Properties predicted by machine learning for materials that may not exist (not first-principles results):

With ML-r²SCAN with HSE06 band edges, we obtain for O-site Pd in tetragonal K2SrP4O12 in I-4 (remark: further charges may be stable) a transition level ε(0/−1) measured from the VBM of 4.55 eV.